Output of a DFT surrogate for materials that may not exist (not calculations)

According to ML-r2SCAN+U, NaK2CrO4 (C2/m) has an estimated band gap of 0.68 eV.
At the ML-r²SCAN level, YPtZn4 (Cmcm) shows an estimated band gap of 0.00 eV.